Estimates from a network trained on simulations for materials that may not exist (not simulated directly)

tetragonal MgSO4 (space group I4_1/amd) by ML-r²SCAN => hole effective mass 3.3 m0